Surrogate-model predictions

We ran ML-r2SCAN+rVV10 on Au (111) (Fm-3m) on Pd3B (001) (Pnma) and found that its W_sep is 2.5 J/m².

When P63/mcm Hf5Ge3(0001) on Pm-3m CoAl(110) is calculated with ML-r2SCAN+rVV10, the W_sep is 3.29 J/m².

We ran ML-r2SCAN+rVV10 on Pd20Te7 (11-20) (R-3) on FePt (100) (P4/mmm) and found that its W_sep is 3.22 J/m².

We ran ML-r2SCAN+rVV10 on CdCl2 (0001) (R-3m) on MgMoO4 (110) (C2/m) and found that its W_sep is 0.22 J/m².

When Zr3Te (110) (I-4) on PdSi (111) (Pnma) is calculated with ML-r2SCAN+rVV10, the W_sep is 4.29 J/m².

When Co2MnSi (111) (Fm-3m) on LuPd (100) (Pm-3m) is calculated with ML-r2SCAN+rVV10, the W_sep is 4.01 J/m².

When a Ca (111)/B-terminated aluminium diboride-type TiB2 (0001) stack is calculated with ML-r2SCAN+rVV10 (remark: this method has passed no lab check, and failed one on pairs that react), the W_sep is 3.71 J/m².

When Cmc21 MoP2(010) on P63/mmc Zr(10-10) is calculated with ML-r2SCAN+rVV10, the W_sep is 4.91 J/m².

We ran ML-r2SCAN+rVV10 on Nb5N6 (0001) (P63/mcm) on LaCu2 (10-10) (P6/mmm) and found that its W_sep is 2.57 J/m².

When Fm-3m Cu(110) on Pna21 CdP2(100) is calculated with ML-r2SCAN+rVV10 (remark: this method failed a lab check: work of separation), the W_sep is 1.69 J/m².

When Ta3Al2C (110) (P4132) on NbGe2 (10-10) (P6222) is calculated with ML-r2SCAN+rVV10, the W_sep is 3.67 J/m².

We ran ML-r2SCAN+rVV10 on ScSe (100) (Fm-3m) on La2BiO2 (101) (I4/mmm) and found that its W_sep is 1.19 J/m².

We ran ML-r2SCAN+rVV10 on Au (110) (Fm-3m) on SrH2 (001) (Pnma) (remark: this method failed a lab check: work of separation) and found that its W_sep is 1.38 J/m².

We ran ML-r2SCAN+rVV10 on P6/mmm YbSi2(11-21) on P63/mmc Ti(10-10) and found that its W_sep is 3.9 J/m².

We ran ML-r2SCAN+rVV10 on YIr2 (100) (Fd-3m) on Ir2P (100) (Fm-3m) and found that its W_sep is 4.7 J/m².

We ran ML-r2SCAN+rVV10 on GdScO3 (100) (Pnma) on HgF2 (110) (Fm-3m) and found that its W_sep is 2.58 J/m².